Estimated by a model fitted to DFT

* 4H-SiC, Fe interstitial beside substitutional Bi on the C sublattice: estimated HSE06 defect-pair binding energy for Bi_C(-1) + Fe_i(0) → Bi_C–Fe_i(-1) 0.52 eV
* HfO2 (space group Pca21), N on the O site paired with a O vacancy, q = +1, polar orthorhombic: estimated r2SCAN diffusion barrier 1.25 eV
* alpha-Al2O3, C on O's site next to Sc on Al's site: surrogate HSE06 complex binding energy, C_O(+1) + Sc_Al(0) → C_O–Sc_Al(+1) 0.42 eV
* β-Ga2O3, Mo occupying one Ga site directly beside one N atom in an interstitial position: ML-predicted HSE06 (remark: shallow levels aren't counted) thermodynamic +2/+1 level above the valence band 1.88 eV
* monoclinic ZrO2 (space group P21/c), Ca on the Zr sublattice immediately neighbouring Mg on the Zr sublattice: ML-estimated HSE06 (remark: shallow levels aren't counted) 0/-2 level below the conduction band minimum 3.88 eV